A fitted model's guesses (not calculations).

With ML-r2SCAN, we obtain for the amorphous SiO2/HfO2 interface modified by an oxide layer of 50 at.% Nd and 50 at.% Ge on a cation basis (remark: a learned potential made the glass; this method failed a lab check; the HfO2 is largely crystalline) a threshold shift of -0.319 V.